formula & functional & remark & per-atom formation energy [eV atom⁻¹] \\
\hline
amorphous Si59Al36La5 oxide & ML-r2SCAN meta-GGA & a learned potential made the glass & -3.02 \\
amorphous Sb18Ga13Se69 & ML-r2SCAN+D3 & a learned potential made the glass & -0.23 \\
non-crystalline 62.1GeO$_{2}$·27.6Al$_{2}$O$_{3}$·10.3Y$_{2}$O$_{3}$ & ML-r2SCAN meta-GGA & a learned potential made the glass & -2.73 \\
amorphous Sb55Ti45 oxynitride with 8% N & ML-r2SCAN meta-GGA & a learned potential made the glass & -2.13 \\
non-crystalline Si$_{0.78}$Mg$_{0.22}$O$_{1.229}$N$_{0.367}$ & ML-r2SCAN meta-GGA & a learned potential made the glass & -2.42 \\
non-crystalline Si$_{0.64}$Y$_{0.29}$Ta$_{0.07}$O$_{1.172}$N$_{0.479}$ & ML-r2SCAN meta-GGA & a learned potential made the glass & -2.57 \\
non-crystalline Si$_{0.72}$La$_{0.28}$O$_{1.24}$N$_{0.413}$ & ML-r2SCAN meta-GGA & a learned potential made the glass & -2.64 \\
non-crystalline Si$_{11}$As$_{9}$Te$_{80}$ & ML-r2SCAN+D3 & a learned potential made the glass & 0.09 \\
amorphous Si85Ni8La5Ti2 oxynitride with 23% N & ML-r2SCAN meta-GGA & a learned potential made the glass & -2.42 \\
non-crystalline Si$_{0.43}$Sr$_{0.35}$Mg$_{0.22}$O$_{0.988}$N$_{0.295}$ & ML-r2SCAN meta-GGA & a learned potential made the glass & -2.62 \\
non-crystalline Si$_{0.49}$Y$_{0.26}$Sr$_{0.25}$O$_{1.433}$N$_{0.125}$ & ML-r2SCAN meta-GGA & a learned potential made the glass & -3.13 \\
amorphous As25Ge17Se58 & ML-r2SCAN+D3 & a learned potential made the glass & -0.09 \\
non-crystalline 63.2SiO$_{2}$·33.2MgO·3.6Y$_{2}$O$_{3}$ & ML-r2SCAN meta-GGA & a learned potential made the glass & -2.99 \\
non-crystalline Sr$_{0.5}$Si$_{0.39}$Ta$_{0.11}$O$_{1.23}$N$_{0.217}$ & ML-r2SCAN meta-GGA & a learned potential made the glass & -2.87 \\
non-crystalline Si$_{0.51}$Y$_{0.49}$O$_{1.088}$N$_{0.444}$ & ML-r2SCAN meta-GGA & a learned potential made the glass & -2.79 \\
amorphous Si70La22Y8 oxide & ML-r2SCAN meta-GGA & a learned potential made the glass & -3.17 \\
a-SiAlSrO$_{x}$N$_{y}$ (Si:Al:Sr = 62:24:14, O:N = 85:15) & ML-r2SCAN meta-GGA & a learned potential made the glass & -2.72 \\
non-crystalline 93.6TeO$_{2}$·6.4Al$_{2}$O$_{3}$ & ML-r2SCAN meta-GGA & a learned potential made the glass & -1.62 \\
amorphous Si84Ta16 oxynitride with 30% N & ML-r2SCAN meta-GGA & a learned potential made the glass & -2.24 \\
amorphous Se86Mg14 oxide & ML-r2SCAN meta-GGA & a learned potential made the glass & -1.60 \\
non-crystalline 46.5Al$_{2}$O$_{3}$·45SiO$_{2}$·8.5Y$_{2}$O$_{3}$ & ML-r2SCAN meta-GGA & a learned potential made the glass & -3.14 \\
non-crystalline Si$_{0.58}$Al$_{0.42}$O$_{1.236}$N$_{0.369}$ & ML-r2SCAN meta-GGA & a learned potential made the glass & -2.49 \\
amorphous Si57Ta43 oxynitride with 26% N & ML-r2SCAN meta-GGA & a learned potential made the glass & -2.34 \\
non-crystalline Si$_{21}$Se$_{79}$ & ML-r2SCAN+D3 & a learned potential made the glass & -0.22 \\